Cu (111)/MoS2 monolayer junction by ML-r2SCAN+rVV10 with HSE06 band edges (remark: this method failed a lab check) -> Schottky barrier height for electrons 0.5 eV
As (0001)/Bi2Te3 monolayer junction by ML-r2SCAN+rVV10 with HSE06 band edges (remark: this method failed a lab check) -> Schottky barrier height for electrons -0.6 eV
monolayer GaSe on Sn(101) by ML-r2SCAN+rVV10 with HSE06 band edges (remark: this method failed a lab check) -> Schottky barrier height for electrons 0.8 eV
Ta2Se/WS2 monolayer junction by ML-r2SCAN+rVV10 with HSE06 band edges (remark: this method failed a lab check) -> Schottky barrier height for electrons 0.2 eV
monolayer SnSe2 on Ru(10-11) by ML-r2SCAN+rVV10 with HSE06 band edges (remark: this method failed a lab check) -> Schottky barrier height for electrons 0.4 eV
TiN (100)/PdSe2 monolayer junction by ML-r2SCAN+rVV10 with HSE06 band edges (remark: this method failed a lab check) -> Schottky barrier height for electrons 0.7 eV
Au (110)/GaSe monolayer junction by ML-r2SCAN+rVV10 with HSE06 band edges (remark: this method failed a lab check) -> Schottky barrier height for electrons 0.8 eV
Pd (111)/TiS3 monolayer junction by ML-r2SCAN+rVV10 with HSE06 band edges (remark: this method failed a lab check) -> Schottky barrier height for electrons 0.3 eV
PtTe/MoSSe monolayer (S side down) junction by ML-r2SCAN+rVV10 with HSE06 band edges (remark: this method failed a lab check) -> Schottky barrier height for electrons 0.6 eV
VS2/SnS monolayer junction by ML-r2SCAN+rVV10 with HSE06 band edges (remark: this method failed a lab check) -> Schottky barrier height for electrons 1.8 eV
monolayer ZrNCl on As(0001) by ML-r2SCAN+rVV10 with HSE06 band edges (remark: this method failed a lab check) -> Schottky barrier height for electrons 0.2 eV
monolayer phosphorene on CuZn(110) by ML-r2SCAN+rVV10 with HSE06 band edges (remark: this method failed a lab check) -> Schottky barrier height for electrons 0.5 eV